Machine-learning estimates for known or invented materials (not simulated directly).

Calculations on tetragonal DySc2Cd4As2Rh2 [P4/nmm] with ML-r2SCAN (remark: without LO-TO splitting) yield a highest-frequency Γ mode without LO–TO splitting of 265 1/cm.
Calculations on orthorhombic PdFe2Nb9Se3S13 [Pmmm] with ML-r2SCAN+rVV10 yield a formation energy from the elements of -1.10 eV/atom.
With ML-r2SCAN+rVV10, we obtain for 1L-PbI2/ZrSiSe a Wad (unrelaxed) of 0.21 J/m².
Calculations on a P substitutional on S in orthorhombic Be2ZnSeS2 [Cmc21] with an ML model of the study of a defect (r2SCAN+rVV10, against HSE06's band edges, with one trapped carrier's self-interaction removed) (remark: further charges may be stable) yield a mid-gap defect formation energy in the most favourable chemical-potential limit of 0.25 eV.
With ML-HSE06 + SOC, we obtain for the junction between SiGe (Ge fraction 0.65625) and SiGe (Ge fraction 0.84375) on Si0.5Ge0.5(001) (remark: this method failed a lab check) a conduction band offset of the second layer with respect to the first layer of 0.09 eV.
Calculations on trigonal SiO2(01-11) with an orthorhombic ScAlN2(010) [wurtzite (10-10)] overlayer, lattice match 2 with ML-r2SCAN+rVV10 (remark: this method failed a lab check) yield an ideal work of separation (W_sep) of 2.38 J/m².
With ML-r2SCAN+rVV10, we obtain for orthorhombic Bi3LaSr5Na2Te5 [F222] an effective mass of electrons of 0.37 m_e.
With ML-r2SCAN+D4, we obtain for the (100) cubic Y2Ba4Ge4O15 surface [P-43m] a γ_surf of 1.11 J/m².
Calculations on monoclinic RhPr2Te [P21/m] with ML-r2SCAN+rVV10 (remark: 4f levels left out) yield an estimated energy gap of 0.00 eV.
With ML-r2SCAN+U, we obtain for KV(PO4)2 [R3] a valence-band hole effective mass of 6.3 m_e.
With ML-HSE06, we obtain for the (11-20) surface of MgCdSeO [R3m] (from the bulk band edges) a VBM depth below vacuum of 5.58 eV.
Calculations on tetragonal Zn4Pt3Pd [I4/mmm] with ML-r2SCAN yield an elastic shear modulus of 70 GPa.
With ML-r2SCAN+rVV10, we obtain for Pd(111) on a zinc blende-type BP(110) substrate (remark: this method failed a lab check) a separation work of 3.14 J/m².
With ML-r2SCAN+rVV10, we obtain for Si11.6Ga10.4Sn8.6Sr6.7O62.7 glass (remark: a learned potential made the glass) an E-modulus of 81 GPa.
Calculations on the (0001) surface of TiTa3S6 [P6322] with ML-RPBE yield a DFT-RPBE adsorption energy E_ads of S of -1.79 eV.
With ML-r2SCAN+rVV10, we obtain for the (113) monoclinic Cs3SiTe3 surface [C2/m] a VBM depth below vacuum of 3.48 eV.